Neural-network predictions:

| crystal | symmetry | system | method | remark | result |
|---|---|---|---|---|---|
| tetragonal CuAlS2(101)/cubic MgAl2O4(100) interface, lattice match 2 | - | - | ML-r2SCAN+rVV10 with HSE06 band edges | - | valence offset (film less substrate) 3.43 eV |
| Ta16MnV24Cr7 | F222 | - | ML-r2SCAN | - | bulk modulus 186 GPa |
| Ac3C12Ge2 | P-3m1 | - | ML-r2SCAN | - | energy of formation -0.22 eV/atom |
| niobium sulfide Nb3S4 | P63/m | - | ML-PBEsol | - | shear modulus 56 GPa |
| hafnium holmium carbide Hf4HoC4 | C2/m | - | ML-r2SCAN | - | phonon-limited resistivity at 300 K 22.3 μΩ cm |
| sodium hexafluorogallate | P21/c | - | ML-r2SCAN | - | mean electron mass 0.58 m_e |
| amorphous Nb0.8Ge0.2O2.4 on monolayer MoS2 | - | - | ML-r2SCAN with hybrid band edges | a learned potential made the glass; this method failed a lab check | electron barrier 0.50 eV |
| cesium yttrium holmium sulfide Cs2Y3Ho3S2 | Pnma | (010) face | ML-r2SCAN | - | surface energy 0.24 J/m2 |
| As2P4Rb9Se24Sm3(104) surface | P-1 | from the bulk band edges | ML-r2SCAN+rVV10 | 4f levels left out | ionization energy 4.91 eV |
| Pb(111) on ZnGa2O4(001) (spinel structure) | - | - | ML-r2SCAN+rVV10 with HSE06 band edges | - | electron barrier 0.74 eV |
| HfTiMn4O8 | Pnma | (100) surface, from the bulk band edges | ML-r2SCAN+U | - | ionization energy 4.43 eV |
| Y2CrCo3Pb6 | R-3 | - | ML-r2SCAN | - | shear modulus 26.6 GPa |
| HfTe2/single-layer WSe2 | - | - | ML-r2SCAN+rVV10 | - | unrelaxed work of separation 0.26 J/m² |
| P6/mmm Li3N(10-10) on P-3m1 MgBr2(0001) | - | - | ML-r2SCAN+rVV10 with HSE06 band edges | - | valence offset (film less substrate) 4.84 eV |
| ordered AgGaSe0.5S1.5 | C2 | Se-site N | ML-HSE06 | further charges may be stable | transition level above valence band (0/-1) 0.40 eV |
| hexagonal Mo2GaC(0001)/cubic LaAlO3(110) Schottky contact | - | - | ML-r2SCAN+rVV10 with HSE06 band edges | this method failed a lab check | electron barrier 0.87 eV |
| magnesium gallium arsenide Mg2GaAs | R-3m | - | ML-r2SCAN | - | energy of formation -0.41 eV/atom |
| cobalt dioxide | Ia-3 | - | ML-r2SCAN+U, with HSE06's ε∞ | - | static permittivity 11.9 |
| gold tin phosphide Au3SnP7 | P21/m | P monovacancy | ML-r2SCAN with HSE06 band edges | further charges may be stable | transition level above valence band (0/-1) 0.14 eV |
| samarium niobate | I41/a | Nb on the Sm site | ML-HSE06 | further charges may be stable; 4f levels left out | transition level above valence band (+1/0) 4.18 eV |
| zirconium gold carbide ZrAu4C4 | P-3m1 | - | ML-r2SCAN | - | bulk modulus 157 GPa |
| AlCu2Li2PtRhSn | R3m | - | ML-r2SCAN | - | estimated band gap 0.00 eV |
| ScSi on top of α-Ga2O3(0001) | - | - | ML-r2SCAN | - | interface energy -5.18 J/m² |
| Cr(110) on MgF2(110) (rutile type) | - | - | ML-r2SCAN+rVV10 with HSE06 band edges | - | electron barrier 2.76 eV |